Surrogate-model predictions

ML-r2SCAN+rVV10 run on LaMg₃(100) [Fm-3m]/Pd₄Se(001) [P-42₁c] finished: ideal work of separation = 4.05 J/m2
ML-r2SCAN+rVV10 run on TmIn₃(110) [Pm-3m]/Zr₅Ge₃(10-10) [P6₃/mcm] finished: ideal work of separation = 2.75 J/m2
ML-r2SCAN+rVV10 run on Pm-3m LaSn3(111) on P63/mmc Sr(0001) finished: ideal work of separation = 1.47 J/m2
ML-r2SCAN+rVV10 run on Pnma YScO3(001) on Pm-3m KMgH3(110) finished: ideal work of separation = 1.99 J/m2
ML-r2SCAN+rVV10 run on RbNdS₂(10-14) [R-3m]/BaO(100) [Fm-3m] finished: ideal work of separation = 0.59 J/m2
ML-r2SCAN+rVV10 run on PdSi(111)–Al(111) interface (remark: this method has passed no lab check, and failed one on pairs that react) finished: ideal work of separation = 2.29 J/m2
ML-r2SCAN+rVV10 run on ZrN(100) [Fm-3m]/CrO₂(100) [P4₂/mnm] finished: ideal work of separation = 3.25 J/m2
ML-r2SCAN+rVV10 run on SrMg(110) [Pm-3m]/Ta₂C(01-11) [P-3m1] finished: ideal work of separation = 1.93 J/m2
ML-r2SCAN+rVV10 run on Co(100) [Fm-3m]/Hf₂S(0001) [P6₃/mmc] finished: ideal work of separation = 4.55 J/m2
ML-r2SCAN+rVV10 run on Co(0001) on CaMoO4(001) (scheelite structure) (remark: this method failed a lab check: a work of adhesion's change between two substrates) finished: ideal work of separation = 1.09 J/m2
ML-r2SCAN+rVV10 run on ZrTe(10-11) [P-6m2]/Li(100) [Im-3m] finished: ideal work of separation = 1.46 J/m2
ML-r2SCAN+rVV10 run on TaN(100) [Fm-3m]/Cu₃Sn(001) [Pmmn] finished: ideal work of separation = 1.72 J/m2